crystal & symmetry & method & distance to the next valence band [eV] \\
\hline
Na$_3$S$_8$Sc$_3$Zr & R$\bar{3}$m, No. 166 & ML-DFT (r2SCAN) & 0.001 \\
Ge$_2$Rb$_5$Y & P2$_1$/m, No. 11 & ML-DFT (r2SCAN) & 0.020 \\
BaCa$_2$H$_{48}$Mg$_{14}$Sr$_7$ & P$\bar{1}$, No. 2 & ML-DFT (r2SCAN) & 0.082 \\
LiPr2(CN2)2Br3 & C2/c & ML-DFT (r2SCAN) & 0.001 \\
AgPtS$_3$Sb & P2$_1$2$_1$2$_1$, No. 19 & ML-DFT (r2SCAN) & 0.005 \\
Cs$_2$F$_5$Li$_3$ & Ibam, No. 72 & ML-DFT (r2SCAN) & 0.001 \\
K3NpS4(S2) & P21/c & ML-DFT (r2SCAN) & 0.002 \\
GaNa$_2$SbSe$_5$ & Cmc2$_1$, No. 36 & ML-r2SCAN+rVV10 & 0.013 \\
CaAl3C2N & P63/mmc & ML-DFT (r2SCAN) & 0.003 \\
NaK(NO3)2 & C2/c & ML-DFT (r2SCAN) & 0.002 \\
monoclinic CeZnKrF$_{7}$ & P2$_{1}$ & ML-DFT (r2SCAN) & 0.004 \\
TaSbO4 & Pc & ML-DFT (r2SCAN) & 0.437 \\
C$_2$H$_2$CoBrF$_3$Te & P$\bar{1}$, No. 2 & ML-r2SCAN+rVV10 & 0.029 \\
Er$_3$NSe$_3$ & C2/c, No. 15 & ML-DFT (r2SCAN) & 0.077 \\
Ti2RuIr2Ge2 & I-42d & ML-DFT (r2SCAN) & 0.012 \\
Br$_2$H$_{13}$N$_3$OSn$_9$ & P$\bar{1}$, No. 2 & ML-r2SCAN+rVV10 & 0.143 \\
CaInNaO$_3$ & Cmcm, No. 63 & ML-DFT (r2SCAN) & 0.013 \\
AcClHI & C2/m, No. 12 & ML-r2SCAN+rVV10 & 0.099 \\
Br$_2$CsNa & P4/nmm, No. 129 & ML-r2SCAN+rVV10 & 0.000 \\
Cl$_4$Rb$_3$Se$_8$TlU$_4$ & P2$_1$, No. 4 & ML-r2SCAN+rVV10 & 0.004 \\
PaO2Cl & Cmcm & ML-r2SCAN+rVV10 & 0.087 \\
AsO$_3$Y$_3$ & Cmm2, No. 35 & ML-DFT (r2SCAN) & 0.101 \\
Br$_2$C$_2$O$_2$ & Pbca, No. 61 & ML-r2SCAN+rVV10 & 0.001 \\
FNaSrTe & P4/nmm, No. 129 & ML-r2SCAN+rVV10 & 0.000 \\